Within ML-r²SCAN+rVV10, RbScMgBr₆ (rubidium scandium magnesium bromide) (space group P312) is found to have an effective mass of holes in the a–b plane of 5.0 mₑ.

B₂AgKTe₂O₆ (space group P3̄m1) was studied in ML-r2SCAN, where its effective mass of holes in the a–b plane equals 3.8 mₑ.